Machine-learning estimates, not calculations

formula	space group	case	theory	remark	result
ZrO2	P42/nmc	In migration by the vacancy mechanism, tetragonal, on Zr's site, paired with a vacancy of Zr, charge -5	ML-predicted DFT-r2SCAN	-	migration barrier 2.7 eV
ZrSiO<sub>4</sub>	I4<sub>1</sub>/amd	H at an interstitial site neighboring K at an interstitial site	ML-predicted DFT-HSE06	-	pairing energy (> 0 is attractive) for Fermi level at the valence band maximum -0.18 eV
GaAs	-	As on the Ga site neighboring a vacancy on the As sublattice	estimated DFT-HSE06	shallow levels aren't counted	(0/−1) thermodynamic transition level above the valence band edge 0.93 eV
ZnTe	-	interstitial vanadium diffusion, q = +2	ML-estimated DFT-r2SCAN	-	migration barrier 1.23 eV
YOF	R-3m	Mn<sub>i</sub> migration, rhombohedral, q = +1	ML-predicted DFT-r2SCAN	-	migration barrier 1.99 eV
c-BN	-	Si on the N site neighboring Y on the B site	ML-DFT-HSE06	-	pairing energy (> 0 is attractive) for Si<sub>N</sub>′ + Y<sub>B</sub><sup>×</sup> → (Si<sub>N</sub>-Y<sub>B</sub>)′ -0.02 eV
InGaZnO<sub>4</sub>	P2/m	Ag on the In site neighboring F at an interstitial site, ordered alloy phase	ML-estimated DFT-HSE06	-	pairing energy (> 0 is attractive) for neutral pair from neutral constituents 0.93 eV
monoclinic Ga<sub>2</sub>O<sub>3</sub>	-	Ca on the Ga site neighboring a vacancy on the O sublattice	surrogate DFT-HSE06	-	pairing energy (> 0 is attractive) for Ca<sub>Ga</sub>′ + V<sub>O</sub><sup>×</sup> → (Ca<sub>Ga</sub>-V<sub>O</sub>)′ 0.31 eV
MgO	-	O on the Mg site neighboring Ti on the Mg site	estimated DFT-HSE06	shallow levels aren't counted	(−2/−3) thermodynamic transition level above the valence band edge 6.17 eV
low quartz (SiO<sub>2</sub>)	-	Sn on the Si site neighboring Fe at an interstitial site	surrogate DFT-HSE06	shallow levels aren't counted	(+1/0) thermodynamic transition level above the valence band edge 3.72 eV
InP	-	As on the In site neighboring B on the In site	ML-estimated DFT-HSE06	-	pairing energy (> 0 is attractive) for neutral pair from neutral constituents 0.13 eV
rutile GeO2	P42/mnm	Ga on Ge's site next to La on Ge's site	ML-estimated DFT-HSE06	-	pairing energy (> 0 is attractive) for Ga<sub>Ge</sub>′ + La<sub>Ge</sub><sup>•</sup> → (Ga<sub>Ge</sub>-La<sub>Ge</sub>)<sup>×</sup> 0.83 eV